The following values are all machine-learning estimates of the named functional's results, rather than calculations or measurements. Some random noise has been added.

The value we adopt for the ML-estimated HSE06 binding energy (positive if they attract) (between neutral defects) of a complex of vanadium on a lattice site and carbon on a lattice site in diamond cubic Si is 1.3 eV.
The entry for an Y substitutional paired with a Br substitutional in diamond cubic silicon (Fd-3m) records the ML-estimated HSE06 association energy (neutral defects, isolated defects minus complex) as 3.0 eV.
For the capture energy (drop in energy on adding one neutral interstitial to the neutral cluster) for one Nb atom in an interstitial position attached to the Be4V complex in diamond cubic Si (Fd-3m), the ML-estimated HSE06 value is about 2.6 eV.
Based on ML-estimated HSE06, the attachment energy (one extra neutral interstitial joining a neutral cluster, positive if bound) for a dopant-vacancy complex of composition Al3V in diamond cubic Si with one Au atom in an interstitial position attached is estimated at 4.7 eV.
